Surrogate-model predictions

Q: What does ML-predicted r2SCAN+rVV10 give for BiO₂(111) with a RbTmO₂(101̄4) overlayer?
A: The work of separation is 1.46 J/m².